Rough figures, taken from calculations and perturbed at random

| Formula | Case | Theory | Energy released by the reaction Be_Si(-2) + H_i(+1) → Be_Si–H_i(-1) [eV] |
|---|---|---|---|
| 4H-SiC | complex of Be on the Si sublattice and one H atom in an interstitial position at nearest-neighbour separation | approximate HSE06 | 2.82 |